Read every value below as a machine-learned estimate of what the stated method would give, not as a calculation or measurement. Some random noise has been added.

We consider the first-neighbour pair formed by a single Sc interstitial and the C_i defect in hexagonal La2O3, for which the estimated HSE06 neutral-state binding energy is 3.13 eV.
Evaluating the neutral binding energy (referenced to the two isolated neutral defects, positive if pairing is favoured) for the nearest-neighbour configuration of the Pt_Zr substitutional defect and the O monovacancy in Hf0.5Zr0.5O2 in hafnia's polar orthorhombic form, with Hf and Zr in alternate (001) planes with estimated HSE06 gives 4.2 eV.
For a complex of Ca substituting for Ce and a single O vacancy at nearest-neighbour separation in fluorite CeO2, estimated HSE06 gives the neutral binding energy (referenced to the two isolated neutral defects, positive if pairing is favoured) as 2.7 eV.
System: the nearest-neighbour pair of a single Te vacancy and Cu substituting for Zn in ZnTe (F-43m); functional: estimated HSE06; binding energy (energy released when two neutral defects form a neutral pair): about 1.89 eV.
The estimated HSE06 functional places the pair binding energy (energy of the isolated neutral defects minus that of the neutral pair) for the V_Si defect adjacent to a single Cd atom replacing Si in α-quartz SiO2 at 3.2 eV.
Using estimated HSE06, we find that the defect binding energy (pair and separate parts all uncharged, positive means bound) for the nearest-neighbour pair of an adsorbed Nb atom and one Ti atom in place of a host W atom in monolayer WSe2 is about 1.72 eV.
For the Sn monovacancy immediately neighbouring substitutional Br on the O site in SnO2 (P42/mnm) (remark: all defects neutral), the pairwise binding energy expected from estimated HSE06 is about 6.8 eV.
With estimated HSE06, the pairwise binding energy for HfSiO4 containing the Ta-on-Si substitution and the Si monovacancy as nearest neighbours (remark: all defects neutral) is 3.8 eV.
Here the defect-pair binding energy for the first-neighbour pair formed by Fe at an interstitial site and the Br_As substitutional defect in zinc-blende AlAs (remark: all defects neutral) is given by estimated HSE06 as 0.7 eV.
In the estimated HSE06 description of Be occupying one Zn site in the first coordination shell of a vacancy left by a missing Zn atom in zinc-blende ZnTe, the binding energy (cost of moving the two defects far apart, all species neutral) is 0.4 eV.
For the neutral binding energy (referenced to the two isolated neutral defects, positive if pairing is favoured) for F occupying one O site with substitutional Fe on the Ge site as its nearest neighbour in rutile GeO2, the estimated HSE06 value is 3.60 eV.
According to estimated HSE06, the pair dissociation energy (energy needed to split the neutral pair into isolated neutral defects) for the 1NN complex of Ga on the C sublattice with a single Zr interstitial in diamond equals about 5.02 eV.
If estimated HSE06 is used for bulk 2H-MoS2 containing a single Sc interstitial and Si on the S sublattice as nearest neighbours, the resulting neutral binding energy (referenced to the two isolated neutral defects, positive if pairing is favoured) is 1.3 eV.
Within estimated HSE06, the pair binding strength (energy by which the neutral pair lies below its separate neutral constituents) for Zr at an interstitial site and Ge on the W sublattice in adjacent positions in the bulk 2H-WS2 lattice comes to 2.2 eV.
Turning to Sc at an interstitial site directly beside one Nb atom in place of a host Mo atom in MoS2 (P63/mmc) (remark: all defects neutral), the estimated HSE06 defect-defect binding energy amounts to 1.20 eV.
For the Mo_Zn substitutional defect adjacent to Al at an interstitial site in ZnS (F-43m) (remark: all defects neutral), estimated HSE06 gives the defect-defect binding energy as 2.81 eV.
For a system consisting of Se occupying one O site immediately neighbouring an interstitial Cl atom in BeO (P63mc), the estimated HSE06 complex binding energy (sum of the two neutral formation energies minus that of the neutral pair) is about 0.39 eV.
